Surrogate-model predictions

compound, method, remark, work of separation [J/m²]
Co(0001) on ReB2(10−10) (rhenium diboride structure), ML-predicted r2SCAN+rVV10, "this method has passed no lab check, and failed one on pairs that react", 4.6
La(111) on BaF2(111) (fluorite structure), ML-predicted r2SCAN+rVV10, this method failed a lab check: a work of adhesion's change between two substrates, 0.7
MnF₂(100) (P4₂/mnm) on a CdTe(100) (F-43m) substrate, ML-predicted r2SCAN+rVV10, -, 0.33
ZnSiN₂(010) (Pna2₁) on a MgTi₂O₅(110) (Cmcm) substrate, ML-predicted r2SCAN+rVV10, -, 2.08
Im-3m W(110) on P4/nbm BaAl2Te4(100), ML-predicted r2SCAN+rVV10, this method failed a lab check: work of separation, 1.79
BaTiO₃(11-20) (R3m) on a Ga₂AsP(112) (P-4m2) [zincblende (110)] substrate, ML-predicted r2SCAN+rVV10, -, 1.23
C(100) (Fd-3m) on an Al₂O₃(100) (C2/m) substrate, ML-predicted r2SCAN+rVV10, -, 1.23
MnAs(10-10) (P6₃/mmc) on a ZnAs(010) (Pbca) substrate, ML-predicted r2SCAN+rVV10, this method failed a lab check: work of separation, 1.11
LaRh(001) (Cmcm) on a NiAl(110) (Pm-3m) substrate, ML-predicted r2SCAN+rVV10, -, 2.47
Hf₃Al₃C₅(0001) (P6₃/mmc) on a BaTiO₃(110) (P4mm) substrate, ML-predicted r2SCAN+rVV10, this method failed a lab check: work of separation, 2.19
Pbam Y4C5(100) on P-6m2 WC(10-10), ML-predicted r2SCAN+rVV10, -, 2.27
RuAl(100) (Pm-3m) on an AlSb(111)A (F-43m) substrate, ML-predicted r2SCAN+rVV10, this method failed a lab check: work of separation, 4.37
Fd-3m LuIr2(111) on P63/mmc Pt2Si3(0001), ML-predicted r2SCAN+rVV10, -, 3.87
HfN(100) (Fm-3m) on a TaN(10-10) (P-6m2) substrate, ML-predicted r2SCAN+rVV10, -, 2.59
MgAl₂Se₄(0001) (R-3m) on a MgV₂O₆(001) (C2/m) substrate, ML-predicted r2SCAN+rVV10, -, 0.2
LaZn₅(11-21) (P6/mmm) on a SrPd₂(111) (Fd-3m) substrate, ML-predicted r2SCAN+rVV10, -, 2.15